These calculated values have been blurred a little, so none is exact

We ran approximate HSE06 on Si on Hf's site next to interstitial F in monoclinic HfO2 (space group P21/c) (remark: Si_Hf–F_i can rearrange into a lower defect; F_i can rearrange into a lower defect) and found that its pair binding energy (Si<sub>Hf</sub><sup>×</sup> + F<sub>i</sub>′ → (Si<sub>Hf</sub>-F<sub>i</sub>)′, positive = bound) is 0.99 eV.